Output of a DFT surrogate (not simulated directly):

| Crystal | Symmetry | Case | Functional | Remark | Result |
|---|---|---|---|---|---|
| Ia-3 Dy2O3 (110) grown on Fm-3m BaO (100), lattice match 2 | - | - | ML-r2SCAN+rVV10 with HSE06 band edges | 4f levels left out | VBM of Dy2O3 relative to BaO -1.07 eV |
| orthorhombic Fe3NiGe3 (101) surface | Pnma | - | ML-r2SCAN meta-GGA | - | workfunction 4.66 eV |
| melt-quenched amorphous tantalum aluminum oxynitride (Ta0.91Al0.09O1.906N0.336) | - | - | ML-r2SCAN+rVV10 | a learned potential made the glass | formation energy per atom -2.77 eV atom⁻¹ |
| tetragonal RbAu2PO4 | I-42d | - | ML-HSE06 hybrid DFT | - | estimated E_gap 3.03 eV |
| triclinic Ca8Th16Bi7SbP8 | P1 | - | ML-r2SCAN+rVV10 | - | estimated E_gap 0.00 eV |
| tetragonal YPu4Te11Se2 | I4/mmm | neutral Te vacancy (V_{Te}), Te-rich | ML-r2SCAN+rVV10 | - | defect formation energy 0.51 eV |
| trigonal ZnBeTe2 | P3m1 | - | ML-HSE06 hybrid DFT | - | estimated E_gap 2.50 eV |
| a-Be0.9Mg0.1O gate dielectric on 4H-SiC | - | - | ML-r2SCAN with hybrid band edges | a learned potential made the glass; this method failed a lab check | conduction band offset (Be0.9Mg0.1O1 minus 4H-SiC) 1.85 eV |
| amorphous SiO2/HfO2 with a mixed-oxide dipole layer (75% Tb, 25% Po) | - | - | ML-r2SCAN meta-GGA | a learned potential made the glass; this method failed a lab check; the HfO2 is largely crystalline | threshold voltage shift ΔVth -0.698 V |
| a-Nb0.74B0.14Ni0.12 | - | - | ML-r2SCAN meta-GGA | a learned potential made the glass | formation energy per atom -0.03 eV atom⁻¹ |
| Hg2SnInSe4 | I-4 | - | ML-r2SCAN meta-GGA | - | estimated E_gap 0.00 eV |
| orthorhombic TaMn2NbSi2 | Cmmm | - | ML-PBEsol+SOC | - | ρ(300 K) 73 μΩ·cm |
| P21212 Pd7Se4 (110)/4H SiC (0001)A stack | - | - | ML-r2SCAN+rVV10 | this method failed a lab check | separation work 3.18 J/m^2 |
| tetragonal LaScPa2Cl12 | I4/m | Pa-on-Cl antisite (Pa_{Cl}) | ML-r2SCAN+rVV10 with HSE06 band edges | further charges may be stable | (-1/0) charge transition level above the VBM 1.70 eV |
| Al2Ga2SbAs3 | Pnma | - | ML-r2SCAN meta-GGA | - | static dielectric constant 12.6 |
| ML PtS2/Cd (0001) interface | - | - | ML-r2SCAN+rVV10 | - | work of adhesion W_adh for rigid separation 0.58 J/m^2 |